Calculated results with some random noise added

* HfZrO4 (Pc), V_O vacancy next to a H_i interstitial, an ordered alloy: approximate HSE06 (remark: the atom fills the vacancy) ε(+1/-1) referenced to the valence band edge 5.2 eV